Properties predicted by machine learning for possibly hypothetical materials.

When a cubic NbIr(221) slab [Pm-3m] is calculated with ML-DFT-PBEsol, the work function is 4.23 eV. We ran ML-DFT-r2SCAN on Ba3YPt2O9 [P-3m1] and found that its energy of formation is -2.23 eV/atom. We ran ML-r2SCAN+rVV10 on 1L MoSSe (S side down) in contact with Cu3Au(111) and found that its unrelaxed work of separation is 0.85 J/m². When tetragonal BiHS [I4_1md] is calculated with ML-DFT-r2SCAN, the estimated band gap is 1.19 eV. We ran ML-r2SCAN+rVV10 with HSE06 band edges on 1L MoSSe (S side down) in contact with Mg(0001) (remark: this method failed a lab check) and found that its electron barrier is 0.30 eV. We ran ML-r2SCAN+rVV10 on amorphous Se-Sb-W (25 at.% Sb and 19 at.% W, balance Se) (remark: a learned potential made the glass) and found that its Young's modulus is 29.1 GPa. We ran ML-DFT-r2SCAN on a neutral chromium vacancy in orthorhombic V14CrIr [Cmmm] (Cr-rich growth conditions) and found that its defect formation energy is 2.77 eV. When hexagonal CaYb2Zr3Ir2O12 [P-6m2] is calculated with ML-DFT-r2SCAN, the plasma frequency is 0.63 eV. We ran ML-r2SCAN+rVV10 on the Pb_Se + Se_Pb antisite pair in tetragonal lead diselenide [I4/mcm] (charge: 0) and found that its energy to exchange two nearby atoms is 2.17 eV. When C10H10O4S2 [P-1] is calculated with ML-r2SCAN+rVV10, the mean electron mass is 3.3 m_e. We ran ML-DFT-r2SCAN on hexagonal LiTiAs [P6_3/mmc] and found that its energy of formation is -0.73 eV/atom. When Pt3Sn(111) on Y2SiO5(001) (X2 oxyorthosilicate structure) is calculated with ML-r2SCAN+rVV10 with HSE06 band edges, the electron barrier is 3.88 eV.